- Cu3 H1 Na5 O16 P4 (space group P-1, No. 2): ML-r2SCAN+U estimated band gap 2.32 eV
- Al1 Ce1 Fe1 Mn1 Ru4 Si6 (space group Cmm2, No. 35): ML-DFT (r2SCAN) shear modulus 106 GPa
- Ga2GeTe (space group I-42d), Pm on Ga's site, in the growth that favours it most: ML-r2SCAN+rVV10 with HSE06 band edges (remark: further charges may be stable) formation energy with Fermi level in mid gap 2.80 eV
- ScAl3 (100) (Pm-3m)/Na2Te (111) (Fm-3m) Schottky contact: ML-r2SCAN+rVV10 with HSE06 band edges (remark: this method failed a lab check) electron barrier 0.59 eV
- amorphous Ti78Si22 oxynitride with 81% N: ML-r2SCAN with HSE06's shift (remark: a learned potential made the glass; this method failed a lab check) estimated Tauc gap 2.88 eV
- Br3 I9 In3 Pa2 Tl1 (space group P-1, No. 2): ML-r2SCAN+rVV10 hole mass 13.3 m_e
- Pd(001) on NaF(001) (rock salt structure): ML-r2SCAN+rVV10 (remark: this method failed a lab check) work of separation 0.50 J/m²
- amorphous Al43Ti34Ta19Hf4 oxide: ML-r2SCAN+rVV10 (remark: a learned potential made the glass) formation energy -3.22 eV/atom
- glassy W76Co24: ML-DFT (r2SCAN) (remark: a learned potential made the glass; the modulus is about 15% above a fully relaxed glass's) Young's modulus 213 GPa
- stack with a mixed oxide of scandium (75%) and cerium (25%) between amorphous SiO2 and amorphous HfO2: ML-DFT (r2SCAN) (remark: a learned potential made the glass; this method failed a lab check; the HfO2 is largely crystalline) threshold shift -0.304 V
- In2 Pd1 (space group Fm-3m, No. 225): ML-DFT (r2SCAN) bulk modulus 90 GPa
- Ca1 Cs2 F12 In1 Mn2 (space group P312, No. 149): ML-hybrid DFT (HSE06) electronic permittivity 2.02